Estimated by a model fitted to DFT

surrogate HSE06 run on polar orthorhombic HfO2, Se substituting for O next to an extra, interstitial Li atom (remark: shallow levels aren't counted) finished: ε(+7/+5) referenced to the valence band edge = 0.41 eV
ML-estimated HSE06 run on alpha-Al2O3, Nb at a site normally held by Al in the first coordination shell of one La atom in place of a host Al atom finished: binding energy of the pair in charge state -1 = 0.54 eV
ML-HSE06 run on rock-salt MgO, Zr_Mg substitutional defect adjacent to Sc on the Mg sublattice finished: charge-conserving binding energy for Sc_Mg(0) + Zr_Mg(0) + e⁻ → Sc_Mg–Zr_Mg(-1) = 0.71 eV
estimated HSE06 run on bixbyite Y2O3, nearest-neighbour pair of the Al-on-Y substitution and Mg occupying one Y site (remark: shallow levels aren't counted) finished: transition level below conduction band (0/-1) = 4.38 eV
ML-predicted HSE06 run on w-AlN, I on N's site next to S on N's site (remark: shallow levels aren't counted) finished: location of ε(+1/0) above the valence band edge = 5.17 eV
ML-HSE06 run on alpha-SnO, complex of substitutional In on the Sn sublattice and a Na_Sn substitution finished: binding energy with the Fermi level at the conduction band's bottom = -0.25 eV
estimated HSE06 run on 4H-SiC [P63mc], nearest-neighbor pair of B replacing a Si atom and Al at a C site finished: binding energy (positive if they attract) (Al_C(+2) + B_Si(-1) → Al_C–B_Si(+1)) = 2.62 eV
ML-estimated HSE06 run on α-quartz GeO2 [P3121], nearest-neighbour pair of substitutional In on the Ge site and one C atom in an interstitial position finished: binding energy (positive if they attract) (In_Ge(-1) + C_i(+1) → In_Ge–C_i(0)) = 1.3 eV